ML-r²SCAN predicts that BaCu4P2 (R-3m) has a real part of the dielectric constant at a wavelength of 633 nm of 8.
ML-r²SCAN gives NaNbO3 (C2/c) (300 K) a phonon thermal conductivity (κph) of 2.2 W/(m K).
ML-r2SCAN+rVV10 gives amorphous Si41In30Ti29 oxide (remark: a learned potential made the glass) an average bond length d_avg of 1.91 Å.
ML-r²SCAN gives Sr2Mg2P2O (I4/mmm) a max. polar LO freq. of 476 1/cm.
ML-r²SCAN predicts that Fe3PbGe (R-3m) has an interband part of Im ε(ω) at a photon energy of 5 eV of 9.
ML-r²SCAN gives Hf20Mg4Ta3Zn21 (F222) a spectral extent of optical hyperbolicity of 0.00 eV.
ML-r2SCAN+rVV10 shifted to the HSE06 gap predicts that SrBi3O4Cl3 (I4mm) has a photon energy at which the direct absorption coefficient reaches 1 μm⁻¹ of 3.0 eV.
ML-r2SCAN and HSE06 gives MgCuNiMoO6 (P1) a max. polar LO freq. of 853 1/cm.
ML-HSE06 + SOC gives In0.6875Al0.0625Ga0.25As/AlAs0.5Sb0.5 on InP(001) an estimated band gap of In0.6875Al0.0625Ga0.25As of 0.6 eV.
ML-r²SCAN gives EuAl2As2O7 (R32) (at 300 K) a median mean free path Λ of thermal energy carriers of 22 nm.
ML-r²SCAN gives YCoGe (P4/nmm) an elastic modulus c33 of 145 GPa.
ML-r²SCAN gives ZnGa2Ag3Pd18Au6 (P21/m) an interband part of Im ε(ω) at a photon energy of 1.25 eV of 31.
ML-r2SCAN+rVV10 shifted to the HSE06 gap gives C6H8V2Mo3Li6O10 (P-1) a direct optical absorption coefficient α at λ = 589 nm of 0 per μm.
ML-r2SCAN+U and HSE06 gives MgZnNiTi3O9 (P3) an elastic modulus c13 of 107 GPa.
ML-HSE gives RbRe3Br10 (C2/m) an estimated direct band gap of 1.6 eV.
ML-r2SCAN+rVV10 predicts that K2CeThBr8 (P-1) has an energy offset of the next same-spin conduction band of 0.0 eV.
ML-r2SCAN+U gives Na2NiGaF7 (Imma) a vibrational contribution to the free energy at 298 K of 15 meV atom⁻¹.
ML-r²SCAN predicts that Co6BSeSN (Pm-3m) has a fraction of incident sunlight absorbed by an opaque specimen of 47 %.
ML-r2SCAN shifted to the HSE06 gap predicts that Li4TiCu10Ge7O28 (P-1) has a photon energy at which the direct absorption coefficient reaches 10 μm⁻¹ of 4.2 eV.
ML-r²SCAN predicts that Y2CoZnPd (R3m) has a magnetic transition temperature (MFA) of 437 K.
ML-r2SCAN+rVV10 gives cubic TiNiSn(110) grown on cubic BeSe(111)A, coincidence cell 2 a smallest cross-interface atomic separation of 2.3 Å.
ML-r²SCAN gives BaAs2O6 (C2/m) an energy spacing of the two uppermost valence bands of 0.10 eV.
ML-r²SCAN gives TaMn3NbIn4Rh3 (I4/mmm) a density of states at the Fermi energy of 0.49 per eV per atom.
ML-r²SCAN gives SrLi4Ta4 (I4/m) a reflectivity at 633 nm of 55 %.